Estimates from a network trained on simulations for real and hypothetical materials

Task: estimate the ML-r2SCAN result for C3Co2Y2 (space group No. 115).
Answer: ε_2^inter(3 eV) 9.8

Q: What does ML-r2SCAN give for TiAl2B6 (space group P6/mmm)?
A: The ε_2^inter(3 eV) is 12.3.

Q: What does ML-r2SCAN give for ErPt6Se8 (space group No. 148)?
A: The ε_2^inter(3 eV) is 13.8.

Task: estimate the ML-r2SCAN result for Ta2Rh6Au (space group C2/m).
Answer: ε_2^inter(3 eV) 25.6